CoTa electrode on a-HfO2, with 2 interfacial O atoms per nm²
functional: ML-r2SCAN
remark: a learned potential made the glass
unrelaxed work of separation: 3.38 J/m²

largely disordered Be3Ru on amorphous HfO2 with 7 O/nm² between them
functional: ML-r2SCAN
remark: a learned potential made the glass
unrelaxed work of separation: 3.86 J/m²

AuCa electrode on a-Al2O3, with 2 interfacial O atoms per nm²
functional: ML-r2SCAN
remark: a learned potential made the glass
unrelaxed work of separation: 2.31 J/m²

largely disordered AuTl on amorphous ZrO2 with 2 O/nm² between them
functional: ML-r2SCAN
remark: a learned potential made the glass
unrelaxed work of separation: 1.55 J/m²

crystalline BeTi electrode on a-ZrO2, with 7 interfacial O atoms per nm²
functional: ML-r2SCAN
remark: a learned potential made the glass
unrelaxed work of separation: 3.62 J/m²

AlMn electrode on a-SiO2
functional: ML-r2SCAN
remark: a learned potential made the glass
unrelaxed work of separation: 0.64 J/m²

crystalline TaW electrode on a-Al2O3
functional: ML-r2SCAN
remark: a learned potential made the glass
unrelaxed work of separation: 3.03 J/m²

Ta3Zr electrode on a-HfSiO4
functional: ML-r2SCAN
remark: a learned potential made the glass
unrelaxed work of separation: 2.42 J/m²

crystalline VC electrode on a-HfO2
functional: ML-r2SCAN
remark: a learned potential made the glass
unrelaxed work of separation: 1.23 J/m²

CrNb electrode on a-HfSiO4
functional: ML-r2SCAN
remark: a learned potential made the glass
unrelaxed work of separation: 1.96 J/m²

largely disordered Ag3Ti electrode on a-HfSiO4, with 2 interfacial O atoms per nm²
functional: ML-r2SCAN
remark: a learned potential made the glass
unrelaxed work of separation: 1.85 J/m²

crystalline Tc electrode on a-HfO2, with 7 interfacial O atoms per nm²
functional: ML-r2SCAN
remark: a learned potential made the glass
unrelaxed work of separation: 2.21 J/m²

crystalline HfZrN2 on amorphous ZrO2 with 4.5 O/nm² between them
functional: ML-r2SCAN
remark: a learned potential made the glass
unrelaxed work of separation: 5.25 J/m²

Ba3Mn electrode on a-ZrO2
functional: ML-r2SCAN
remark: a learned potential made the glass
unrelaxed work of separation: 2.94 J/m²

AlRe electrode on a-Al2O3
functional: ML-r2SCAN
remark: a learned potential made the glass
unrelaxed work of separation: 1.86 J/m²

Ru3Tl electrode on a-ZrO2
functional: ML-r2SCAN
remark: a learned potential made the glass
unrelaxed work of separation: 0.57 J/m²

GaNb on amorphous ZrO2
functional: ML-r2SCAN
remark: a learned potential made the glass
unrelaxed work of separation: 1.29 J/m²

crystalline W3TaN4 on amorphous Al2O3 with 4.5 O/nm² between them
functional: ML-r2SCAN
remark: a learned potential made the glass
unrelaxed work of separation: 3.49 J/m²

crystalline W3MoC4 on amorphous Al2O3
functional: ML-r2SCAN
remark: a learned potential made the glass
unrelaxed work of separation: 1.04 J/m²

largely disordered Ni3Hf electrode on a-ZrO2, with 7 interfacial O atoms per nm²
functional: ML-r2SCAN
remark: a learned potential made the glass
unrelaxed work of separation: 3.74 J/m²

Sr3Nb on amorphous ZrO2
functional: ML-r2SCAN
remark: a learned potential made the glass
unrelaxed work of separation: 3.17 J/m²

crystalline Ti3MoN4 electrode on a-HfO2
functional: ML-r2SCAN
remark: a learned potential made the glass
unrelaxed work of separation: 1.86 J/m²

crystalline Sc3Hf electrode on a-ZrO2, with 4.5 interfacial O atoms per nm²
functional: ML-r2SCAN
remark: a learned potential made the glass
unrelaxed work of separation: 4.61 J/m²

crystalline Au3Ta electrode on a-Al2O3
functional: ML-r2SCAN
remark: a learned potential made the glass
unrelaxed work of separation: 1.77 J/m²

largely disordered CoY electrode on a-ZrO2
functional: ML-r2SCAN
remark: a learned potential made the glass
unrelaxed work of separation: 4.42 J/m²

Sn3Ga on amorphous HfO2
functional: ML-r2SCAN
remark: a learned potential made the glass
unrelaxed work of separation: 0.56 J/m²

BiMo electrode on a-ZrO2
functional: ML-r2SCAN
remark: a learned potential made the glass
unrelaxed work of separation: 0.23 J/m²

crystalline HfRuC2 electrode on a-ZrO2
functional: ML-r2SCAN
remark: a learned potential made the glass
unrelaxed work of separation: 2.10 J/m²

Pt3Sc electrode on a-SiO2
functional: ML-r2SCAN
remark: a learned potential made the glass
unrelaxed work of separation: 1.06 J/m²

crystalline IrPd electrode on a-ZrO2, with 7 interfacial O atoms per nm²
functional: ML-r2SCAN
remark: a learned potential made the glass
unrelaxed work of separation: 1.85 J/m²

PbY electrode on a-ZrO2
functional: ML-r2SCAN
remark: a learned potential made the glass
unrelaxed work of separation: 2.76 J/m²

crystalline NiW electrode on a-Al2O3
functional: ML-r2SCAN
remark: a learned potential made the glass
unrelaxed work of separation: 2.51 J/m²